Estimates for ideal, clean interfaces

Crystal & Functional & Remark & Work of separation [J m-2] \\
\hline
Pnnm FeAs2(010) on Immm CsS(010) & ML-predicted r2SCAN+rVV10 & - & 0.5 \\
L12 VIr$_{3}$(111)/orthorhombic W$_{2}$C(010) stack & ML-predicted r2SCAN+rVV10 & - & 5.53 \\
Pnma TiB(001) on Pnma Pt2Ge3(001) & ML-predicted r2SCAN+rVV10 & - & 3.27 \\
Os(0001) on Li3PO4(010) (lithiophosphate structure) & ML-predicted r2SCAN+rVV10 & this method failed a lab check: a work of adhesion's change between two substrates & 0.81 \\